# Learned estimates of DFT results for materials that may not exist

| Compound | Symmetry | Case | Theory | Remark | Result |
|---|---|---|---|---|---|
| YNbO4 | I41/a, No. 88 | Mg_Y, in the growth that favours it most | ML-r2SCAN with HSE06 band edges | further charges may be stable | charge-state -1 formation energy (E_F at the VB maximum) 3.40 eV |
| W3N | Cmcm, No. 63 | - | ML-r²SCAN | - | density of states at the Fermi level 0.467 per eV per atom |
| P4La3NpS8 | P-1 | - | ML-r2SCAN+rVV10 | - | total magnetic moment per atom 0.020 μB per atom |
| Ag3BiSb2Te6 | P-1 | - | ML-r²SCAN | - | predicted rate of change of the minimum vertical gap with the natural logarithm of volume 1.85 eV |
| Ti5Zn10Cu2Ni8Ir2 | Imm2 | - | ML-r²SCAN | - | average imaginary part of the interband relative permittivity (800–2500 nm) 43.1 |
| CoVAu | I4mm, No. 107 | - | ML-r²SCAN | - | unscreened Drude plasma energy 3.11 eV |
| Mg4In3Ge3Au8 | P63/mmc, No. 194 | - | ML-r²SCAN | - | lowest principal unscreened plasma frequency 4.01 eV |
| La3Os2O9 | P-1, No. 2 | - | ML-r²SCAN | - | total IR intensity 15549 km/mol |